ZnO(10-10) with a Tm overlayer
functional: ML-r2SCAN with HSE06 band edges
remark: this method failed a lab check; 4f levels left out
barrier height Φ<sub>Bn</sub>: -0.14 eV

MoAl5 on ZnSe(001)
functional: ML-r2SCAN with HSE06 band edges
remark: this method failed a lab check
barrier height Φ<sub>Bn</sub>: 0.65 eV

Si(110) with a V<sub>3</sub>Pt overlayer
functional: ML-r2SCAN with HSE06 band edges
remark: this method failed a lab check
barrier height Φ<sub>Bn</sub>: 0.53 eV

diamond(001) with a HfGe<sub>2</sub> overlayer
functional: ML-r2SCAN with HSE06 band edges
remark: this method failed a lab check
barrier height Φ<sub>Bn</sub>: 3.96 eV

β-Ga<sub>2</sub>O<sub>3</sub>(-201) with a PdGa<sub>5</sub> overlayer
functional: ML-r2SCAN with HSE06 band edges
remark: this method failed a lab check
barrier height Φ<sub>Bn</sub>: 0.44 eV

TiPt8 on AlN(10-10)
functional: ML-r2SCAN with HSE06 band edges
remark: this method failed a lab check
barrier height Φ<sub>Bn</sub>: 3.07 eV

Ta on c-BN(110)
functional: ML-r2SCAN with HSE06 band edges
remark: this method failed a lab check
barrier height Φ<sub>Bn</sub>: 3.14 eV

3C-SiC(001) with a LaRh<sub>2</sub> overlayer
functional: ML-r2SCAN with HSE06 band edges
remark: this method failed a lab check
barrier height Φ<sub>Bn</sub>: 0.70 eV

InGaAs<sub>2</sub>(001) with an Er<sub>5</sub>Si<sub>3</sub> overlayer
functional: ML-r2SCAN with HSE06 band edges
remark: this method failed a lab check; 4f levels left out
barrier height Φ<sub>Bn</sub>: -0.30 eV

diamond(001) with a PtSi overlayer
functional: ML-r2SCAN with HSE06 band edges
remark: this method failed a lab check
barrier height Φ<sub>Bn</sub>: 4.72 eV

PdBi2 on BeTe(001)
functional: ML-r2SCAN with HSE06 band edges
remark: this method failed a lab check
barrier height Φ<sub>Bn</sub>: 1.94 eV

Ge(001) with a Sc<sub>3</sub>Si<sub>5</sub> overlayer
functional: ML-r2SCAN with HSE06 band edges
remark: this method failed a lab check
barrier height Φ<sub>Bn</sub>: 0.19 eV

GaN(0001) with a ReB<sub>2</sub> overlayer
functional: ML-r2SCAN with HSE06 band edges
remark: this method failed a lab check
barrier height Φ<sub>Bn</sub>: 0.01 eV

AlGaSb<sub>2</sub>(001) with a Mo<sub>2</sub>B overlayer
functional: ML-r2SCAN with HSE06 band edges
remark: this method failed a lab check
barrier height Φ<sub>Bn</sub>: 0.51 eV

β-Ga<sub>2</sub>O<sub>3</sub>(001) with a SnP<sub>3</sub> overlayer
functional: ML-r2SCAN with HSE06 band edges
remark: this method failed a lab check
barrier height Φ<sub>Bn</sub>: 0.62 eV

Ge(001) with a LaNi<sub>3</sub> overlayer
functional: ML-r2SCAN with HSE06 band edges
remark: this method failed a lab check
barrier height Φ<sub>Bn</sub>: 0.31 eV